All values below are estimates from a machine-learned model of what the named method would give, not calculations or measurements. Some random noise has been added.

Method: ML-predicted r2SCAN; property: impurity-modified work of separation; structure: the interface between Au(111) and baddeleyite-type HfO2(-111) containing S at 9.2 atoms per nm² (remark: not checked against measurements); value: about 0.4 J/m².
In ML-predicted HSE06, the pair binding energy (neutral charge states, negative if unbound) associated with a defect pair in monoclinic HfO2 with W substituting for Hf next to a single Hf vacancy is 2.5 eV.
The ML-predicted r2SCAN impurity-modified work of separation for the W(110)/Sr-ended cubic perovskite-type SrVO3(001) stack with 2.3 atoms/nm² of Cl between the layers (remark: not checked against measurements) is 0.30 J/m2.
Result for the Nb(110)/rock salt-type NaCl(110) interface after the addition of 3.0 S atoms per square nanometre (remark: this method failed a lab check: a work of adhesion's change between two substrates), ML-predicted r2SCAN+rVV10 level, relaxed separation work: about 0.57 J/m².
Q: What is the ML-predicted r2SCAN bulk-to-interface transfer energy (dopant energy at the best interface site minus that in the semiconductor) for the amorphous HfO1.22N0.52/SiGe(001) interface with vanadium at an interstitial site (remark: an idealized interface; a learned potential made the glass)? A: -1.57 eV.
For a system consisting of the Pd(111)/PtCoO2(01-12) (delafossite structure) boundary decorated with an amount of F equivalent to 3/4 ML (remark: this method has passed no lab check, and failed one on pairs that react), the ML-predicted r2SCAN+rVV10 work of separation is 2.5 J/m2.
The ML-predicted r2SCAN result for the bulk-to-interface segregation energy of an extra Mo atom between lattice sites at the interface that Si(001) forms with amorphous Zr0.9Al0.1O1.95 (remark: an idealized interface; a learned potential made the glass) is about 0.14 eV.
For the pair dissociation energy (energy needed to split the neutral pair into isolated neutral defects) of the Ti_i defect next to one O atom in an interstitial position in quartz-type GeO2, ML-predicted HSE06 yields 4.5 eV.
Next is a single Ni interstitial and a single Ge vacancy on neighbouring sites in SiGe, where ML-predicted HSE06 puts the complex binding energy (sum of the two neutral formation energies minus that of the neutral pair) at 3.4 eV.
Evaluating the defect-pair binding energy for H at an interstitial site and a single Pd atom replacing Sn in adjacent positions in the rutile SnO2 lattice (remark: all defects neutral) with ML-predicted HSE06 gives 2.5 eV.
The ML-predicted HSE06 data give the neutral-state binding energy for a pair of adjacent defects in bulk 2H-WSe2 comprising the F-on-Se substitution and substitutional Mn on the W site as about 1.79 eV.
